Machine-learning estimates for possibly hypothetical materials (not calculations)

* Li3BaHoO4 (space group P-42m), (110) surface: ML-DFT-r2SCAN surface energy γ 0.79 J/m2
* amorphous Nb62Al38 oxide: ML-r²SCAN with HSE06's shift (remark: a learned potential made the glass; this method failed a lab check) predicted E_Tauc 4.32 eV